Surrogate-model predictions

| formula | space group | system | method | rate-limiting migration barrier [eV] |
|---|---|---|---|---|
| SiC | F-43m | C-site Re with an adjacent C vacancy in the +1 charge state, 3C | surrogate HSE06 | 5.62 |